Formula	Method	Remark	Elastic modulus [GPa]
non-crystalline (SiO2)0.503(HfO2)0.208(SrO)0.197(La2O3)0.093	ML-r2SCAN+rVV10	a learned potential made the glass	77
non-crystalline As4P23Te73	ML-r2SCAN+rVV10	a learned potential made the glass	20
non-crystalline (SiO2)0.67(GeO2)0.33	ML-r2SCAN+rVV10	a learned potential made the glass	60
a-Ni55W33Ti12	ML-r2SCAN	a learned potential made the glass; the modulus is about 15% above a fully relaxed glass's	162